Surrogate-model predictions

| formula | symmetry | case | theory | remark | result |
|---|---|---|---|---|---|
| 4H-SiC | - | H interstitial beside S on the Si site | estimated HSE06 | - | binding energy (positive if they attract) (Fermi level at the conduction band's bottom) 0.79 eV |
| zinc-blende InP | - | F on P's site next to Re on In's site | ML-predicted HSE06 | shallow levels aren't counted | energy of the +1/0 transition above the valence band top 0.96 eV |
| monoclinic HfO2 | P21/c | Li_Hf-Mg_Hf pair | ML-estimated HSE06 | shallow levels aren't counted | position of the -3/-5 level above the VBM 2.49 eV |
| α-Al2O3 | - | La at a site normally held by Al with a single Be atom replacing Al as its nearest neighbour | ML-predicted HSE06 | shallow levels aren't counted | ε(+1/0) referenced to the valence band edge 1.2 eV |